Estimates from a network trained on simulations for real and hypothetical materials (not first-principles results):

With ML-r2SCAN meta-GGA, we obtain for Co$_8$Ni in No. 225 an interband ε2 (5 eV) of 4.27. Calculations on La$_4$Rh$_3$Sn$_2$ in No. 164 with ML-r2SCAN meta-GGA yield an interband ε2 (5 eV) of 8.7. With ML-r²SCAN+rVV10, we obtain for CaAlAs in P4/nmm an interband ε2 (5 eV) of 9.0. With ML-r2SCAN meta-GGA, we obtain for Au$_2$Pd$_7$InP$_3$ in No. 119 an interband ε2 (5 eV) of 6.53. With ML-r2SCAN meta-GGA, we obtain for Pb$_4$YS$_5$ in No. 139 an interband ε2 (5 eV) of 8.17. Calculations on CuPtSnSe4 in Imma with ML-r2SCAN meta-GGA yield an interband ε2 (5 eV) of 7.99. Calculations on Y$_2$Zr$_4$Al$_2$CuPd$_2$ in No. 43 with ML-r2SCAN meta-GGA yield an interband ε2 (5 eV) of 7.89. Calculations on BaCaAgGe in No. 216 with ML-r2SCAN meta-GGA yield an interband ε2 (5 eV) of 4.56. With ML-r2SCAN meta-GGA, we obtain for Mn$_5$Hg in No. 65 an interband ε2 (5 eV) of 7.74. With ML-r2SCAN meta-GGA, we obtain for VFeIrSn in F-43m an interband ε2 (5 eV) of 9.7. Calculations on CaSc$_4$Rh$_5$ in No. 123 with ML-r2SCAN meta-GGA yield an interband ε2 (5 eV) of 12.4. With ML-r2SCAN meta-GGA, we obtain for Sr$_2$ZnNi$_3$As$_4$ in No. 115 an interband ε2 (5 eV) of 8.9.